Estimated by a model fitted to DFT

crystal, symmetry, case, theory, remark, (3+/+) transition level below the conduction band [eV]
α-alumina, "R-3c, No. 167", Te_O-Be_Al, ML-predicted DFT-HSE06, shallow levels aren't counted, 6.49